Estimates for ideal, clean interfaces

{"formula": "Zn (0001) on top of Hf-terminated SrHfO₃ (010)", "xc": "estimated r²SCAN+rVV10", "remark": "this method failed a lab check: a work of adhesion's change between two substrates", "separation work [J/m2]": 0.77}
{"formula": "LaS (100) (Fm3̄m) on YZn (100) (Pm3̄m)", "xc": "estimated r²SCAN+rVV10", "ideal work of separation (W_sep) [J/m2]": 1.39}
{"formula": "R-3m LaSb5O12(10-14) on R-3c GaF3(01-12)", "xc": "estimated r²SCAN+rVV10", "ideal work of separation (W_sep) [J/m2]": 0.71}
{"formula": "CaPtO₃ (010) (Cmcm) on BaTiF₆ (011̄2) (R3̄m)", "xc": "estimated r²SCAN+rVV10", "ideal work of separation (W_sep) [J/m2]": 1.32}
{"formula": "MoP (101̄0) (P6̄m2) on GaF₃ (011̄2) (R3̄c)", "xc": "estimated r²SCAN+rVV10", "remark": "this method failed a lab check: work of separation", "ideal work of separation (W_sep) [J/m2]": 0.42}
{"formula": "Bi₂Ru₂O₇ (100) (Fd3̄m) on Co (110) (Fm3̄m)", "xc": "estimated r²SCAN+rVV10", "ideal work of separation (W_sep) [J/m2]": 2.29}
{"formula": "TiRu (110) (Pm3̄m) on ErMg (111) (Pm3̄m)", "xc": "estimated r²SCAN+rVV10", "ideal work of separation (W_sep) [J/m2]": 3.09}
{"formula": "CdS (110) (F4̄3m) on NbFeSb (100) (F4̄3m)", "xc": "estimated r²SCAN+rVV10", "ideal work of separation (W_sep) [J/m2]": 1.52}
{"formula": "BaMg₂As₂ (0001) (P3̄m1) on B₆O (101̄1) (R3̄m)", "xc": "estimated r²SCAN+rVV10", "ideal work of separation (W_sep) [J/m2]": 1.85}
{"formula": "NiAl (110) on top of CaWO₄ (112)", "xc": "estimated r²SCAN+rVV10", "remark": "this method failed a lab check: a work of adhesion's change between two substrates", "separation work [J/m2]": 0.65}
{"formula": "P63/mmc Cr2AlC(0001) on P42/mnm TaO2(100)", "xc": "estimated r²SCAN+rVV10", "ideal work of separation (W_sep) [J/m2]": 2.93}
{"formula": "TiN (100) (Fm3̄m) on SiO₂ (001) (I4̄2d)", "xc": "estimated r²SCAN+rVV10", "remark": "this method failed a lab check: work of separation", "ideal work of separation (W_sep) [J/m2]": 1.55}